Estimated by a model fitted to DFT

- rutile SnO2, Ga on Sn's site next to interstitial C: estimated HSE06 binding energy for all-neutral constituents 3.34 eV
- bixbyite In2O3, B on In's site next to Be on In's site: ML-predicted HSE06 binding energy (positive if they attract) (B_In(0) + Be_In(+1) → B_In–Be_In(+1)) 0.66 eV
- zinc-blende InP, P_In substitutional defect in the first coordination shell of Ge occupying one In site: surrogate HSE06 association energy for Ge_In(+1) + P_In(+1) → Ge_In–P_In(+2) -0.19 eV
- monoclinic ZrO2 (P21/c), C_O-K_i complex: ML-predicted HSE06 pair binding energy (C_O(+2) + K_i(+1) → C_O–K_i(+3)) -0.01 eV
- 4H-SiC, substitutional aluminum on the silicon sublattice paired with a N_i interstitial: ML-HSE06 energy gain upon Al_Si(0) + N_i(+1) → Al_Si–N_i(+1) 1.39 eV
- θ-Al2O3, As on the Al sublattice adjacent to an interstitial H atom: estimated HSE06 binding energy of the complex formed via As_Al(-2) + H_i(-1) → As_Al–H_i(-3) -0.34 eV
- rutile (TiO2), extra, interstitial Ni atom beside Re substituting for Ti: ML-estimated HSE06 binding energy for all-neutral constituents 0.3 eV
- silicon, Pt_Si-Si_i pair: ML-estimated HSE06 binding energy at E_F = the valence band's top 1.42 eV
- zinc-blende ZnSe (F-43m), nearest-neighbour configuration of Mn on the Zn sublattice and the Mn-on-Zn substitution: surrogate HSE06 binding energy for Mn_Zn(-1) + Mn_Zn(0) → Mn_Zn–Mn_Zn(-1) 0.33 eV
- α-quartz SiO2, substitutional tin on the silicon sublattice next to a Sr_Si substitution: ML-estimated HSE06 binding energy for all-neutral constituents 0.81 eV
- h-BN (P63/mmc), extra F atom between lattice sites and the Ge_B substitutional defect on neighbouring sites: estimated HSE06 binding energy (attraction positive) for Ge_B(+1) + F_i(-1) → Ge_B–F_i(0) 2.06 eV
- baddeleyite-type HfO2, Te in place of one O atom paired with a F interstitial: ML-HSE06 binding energy of the +5 complex 2.76 eV
- crystalline InGaZnO4, with Ga and Zn ordered in rows, Sc_Zn substitution next to W substituting for In: estimated HSE06 pair binding energy (Sc_Zn(+1) + W_In(+1) → Sc_Zn–W_In(+2)) -0.19 eV
- wurtzite GaN, Be on the Ga site paired with substitutional Ni on the Ga sublattice: ML-estimated HSE06 binding energy of the neutral pair 0.47 eV
- zinc-blende AlAs, I on As's site next to Zn on Al's site: surrogate HSE06 binding energy with pair and constituents neutral 2.66 eV
- zinc-blende GaSb, Ge at a Ga site beside C in place of one Sb atom: ML-predicted HSE06 binding energy (attraction positive) for C_Sb(-1) + Ge_Ga(+1) → C_Sb–Ge_Ga(0) 0.17 eV
- diamond-cubic Ge (Fd-3m), bromine at a germanium site paired with interstitial copper: ML-estimated HSE06 energy gain upon Br_Ge(0) + Cu_i(+1) + e⁻ → Br_Ge–Cu_i(0) 0.69 eV
- zinc-blende GaAs, substitutional Lu on the Ga sublattice next to an extra, interstitial Cr atom: estimated HSE06 binding energy for E_F pinned at the conduction band's bottom 0.23 eV
- 2H-WSe2 (P63/mmc), C replacing a Se atom paired with C substituting for Se: estimated HSE06 binding energy, neutral complex from neutral partners 1.04 eV
- HfZrO4 (Pc), Mg_Zr-Ta_Zr complex, an ordered alloy: ML-estimated HSE06 pair binding energy at total charge -2 0.08 eV
- rhombohedral LaAlO3 (R-3c), Ga_Al-Zn_Al pair: estimated HSE06 binding energy (positive if they attract) (between neutral defects) 0.06 eV
- cubic Y2O3 (Ia-3), Hf_Y-S_O complex: estimated HSE06 E_B (neutral) 0.56 eV
- wurtzite ZnO, Lu substituting for Zn paired with Sn replacing a Zn atom: ML-estimated HSE06 neutral binding energy 0.04 eV
- hexagonal La2O3, nearest-neighbour pair of the Ge_La substitutional defect and the Mg-on-La substitution: ML-estimated HSE06 binding energy (positive if they attract) (Ge_La(+1) + Mg_La(-1) → Ge_La–Mg_La(0)) 0.4 eV
- zircon-type ZrSiO4, Be_Si-N_O complex: surrogate HSE06 fixed-charge binding energy for Be_Si(-1) + N_O(+4) → Be_Si–N_O(+3) 5.03 eV
- beta-Ga2O3, Al on Ga's site next to N on O's site: surrogate HSE06 binding energy (positive if they attract) (Al_Ga(0) + N_O(-1) → Al_Ga–N_O(-1)) -0.24 eV
- ZnTe (F-43m), La on the Zn sublattice paired with one Na atom in an interstitial position at nearest-neighbour distance: ML-HSE06 binding energy (positive if they attract) (between neutral defects) 0.02 eV
- 2H-MoS2 (P63/mmc), Sc occupying one Mo site and Ti occupying one Mo site on neighbouring sites: ML-predicted HSE06 binding energy (positive if they attract) (Sc_Mo(-1) + Ti_Mo(0) → Sc_Mo–Ti_Mo(-1)) 0.22 eV
- tetragonal SrTiO3, As on Ti's site next to Mg on Ti's site: ML-HSE06 binding energy (positive if they attract) (between neutral defects) 2.26 eV
- In0.5Ga0.5As, with In and Ga in alternate (001) planes (the real alloy is mostly random), single Y atom replacing Ga as a nearest neighbour of a single F atom replacing As: ML-estimated HSE06 energy lowering upon pairing, F_As(+2) + Y_Ga(0) → F_As–Y_Ga(+2) 0.82 eV
- wurtzite AlN (P63mc), C_N-Fe_Al pair: ML-estimated HSE06 pair binding energy for a Fermi level at the valence band's top 1.23 eV
- romarchite (SnO), Nb substituting for Sn immediately neighbouring Si at a site normally held by O: ML-predicted HSE06 energy lowering upon pairing, Nb_Sn(+1) + Si_O(0) + h⁺ → Nb_Sn–Si_O(+2) 0.48 eV